Estimated by a model fitted to DFT

With ML-predicted r²SCAN+rVV10, we obtain for Ag2ZnSiS4(010) [Pc] with a WB(001) [I4_1/amd] overlayer (remark: this method failed a lab check: work of separation) a work of interfacial separation of 1.28 J m-2. Calculations on Ga(111) [Cmce] with a TaSi2(0001) [P6_422] overlayer with ML-predicted r²SCAN+rVV10 yield a work of interfacial separation of 2.38 J m-2.